formula, symmetry, system, functional, remark, formation energy with Fermi level at valence band top (charge 0) [eV]
Cd2GeSiP4, I-4, "Gd-for-Cd substitution, in the growth regime where the defect forms most readily", ML-r²SCAN with HSE06 band edges, further charges may be stable, 2.42
CaCu4Ge2P10, P-1, "P on Ge's site, in the growth that favours it most", ML-r²SCAN with HSE06 band edges, further charges may be stable, 1.06